Estimated by a model fitted to DFT

{"formula": "alpha-Al2O3", "sg": "R-3c, No. 167", "case": "pair made of a substitutional iron impurity at the aluminum site and an oxygen vacancy", "xc": "ML-predicted HSE06", "binding energy (positive if they attract) (Fermi level at the valence band's top) [eV]": -1.1}
{"formula": "beta-SiC", "case": "pair made of a substitutional boron impurity at the carbon site and a substitutional fluorine impurity at the silicon site", "xc": "ML-HSE06", "binding energy (positive if they attract) (B_C(0) + F_Si(+2) → B_C–F_Si(+2)) [eV]": 3.13}
{"formula": "baddeleyite-type HfO2", "case": "pair made of a substitutional bromine impurity at the oxygen site and a carbon interstitial", "xc": "estimated HSE06", "binding energy (positive if they attract) (Br_O(+1) + C_i(-2) → Br_O–C_i(-1)) [eV]": 1.06}
{"formula": "β-Si3N4", "case": "pair made of a substitutional sulfur impurity at the nitrogen site and a substitutional titanium impurity at the silicon site", "xc": "surrogate HSE06", "binding energy (positive if they attract) (S_N(-1) + Ti_Si(-2) → S_N–Ti_Si(-3)) [eV]": 0.1}